Surrogate-model predictions

| compound | space group | case | functional | result |
|---|---|---|---|---|
| bulk hexagonal BN | - | complex of Na on the B sublattice and the Sc_B substitutional defect at nearest-neighbour separation | ML-estimated HSE06 | fixed-charge binding energy (q = -1) 1.19 eV |
| α-quartz SiO2 | - | Y atom occupying a Si site paired with interstitial H | estimated HSE06 | energy lowering upon pairing, Y_Si(0) + H_i(+1) → Y_Si–H_i(+1) 1.35 eV |
| zinc-blende GaAs | - | Cu on Ga's site next to I on As's site | ML-estimated HSE06 | pair binding energy (Cu_Ga(-2) + I_As(+2) → Cu_Ga–I_As(0)) 1.62 eV |
| diamond cubic Si | Fd-3m | N on Si's site next to interstitial vanadium (V, which isn't a vacancy) | ML-estimated DFT-HSE06 | Eb (N_{Si}′ + vanadium_{i}^{•} ⇌ (N_{Si}-vanadium_{i})^{×}, positive means attraction) 2.27 eV |
| In0.5Ga0.5As, with In and Ga in alternate (001) planes (the real alloy is mostly random) | - | complex of B substituting for In and N substituting for As | estimated HSE06 | binding energy with the Fermi level at the valence band's top -0.52 eV |
| rutile TiO2 | P42/mnm | In on the Ti site paired with a Mo atom occupying a Ti site | estimated HSE06 | binding energy (positive if they attract) (In_Ti(0) + Mo_Ti(+2) → In_Ti–Mo_Ti(+2)) 0.08 eV |
| diamond | - | As on C's site next to Bi on C's site | estimated HSE06 | binding energy (positive if they attract) (Fermi level at the valence band's top) -3.13 eV |
| 3C-SiC | F-43m | Al_Si substitutional defect as a nearest neighbour of the Te_C substitutional defect | ML-estimated HSE06 | fixed-charge binding energy for Al_Si(-1) + Te_C(+2) → Al_Si–Te_C(+1) 1.31 eV |
| rutile SnO2 | - | Hf on Sn's site next to Mo on Sn's site | estimated HSE06 | binding energy (positive if they attract) (Fermi level at the conduction band's bottom) 0.15 eV |
| diamond-cubic Ge | Fd-3m | As on the Ge sublattice adjacent to the Na_i defect | estimated HSE06 | stabilization energy of the pair in As_Ge(+1) + Na_i(+1) + 2 e⁻ → As_Ge–Na_i(0) 0.11 eV |
| wurtzite ZnO | P63mc | C substituting for O in the first coordination shell of the O monovacancy | ML-HSE06 | binding energy for E_F pinned at mid-gap 0.38 eV |
| wurtzite AlN | P63mc | interstitial N beside Si on the N site | surrogate HSE06 | binding energy (positive if they attract) (Si_N(-1) + N_i(-1) → Si_N–N_i(-2)) 0.36 eV |
| monoclinic HfO2 | P21/c | one Cu atom in an interstitial position immediately neighbouring one Ti atom in place of a host Hf atom | ML-predicted HSE06 | binding energy of the +1 complex 0.41 eV |
| rhombohedral perovskite LaAlO3 | - | first-neighbour pair formed by the N_O substitutional defect and Sb substituting for La | ML-predicted HSE06 | complex binding energy with E_F at mid-gap 1.12 eV |
| rutile GeO2 | - | B_Ge substitution paired with an yttrium atom occupying a germanium site | ML-predicted HSE06 | binding energy (positive if they attract) (B_Ge(-1) + Y_Ge(0) → B_Ge–Y_Ge(-1)) 1.08 eV |
| α-Al2O3 | - | Na_Al substitution paired with an antimony atom occupying an aluminum site | ML-estimated HSE06 | pair binding energy at total charge +2 0.71 eV |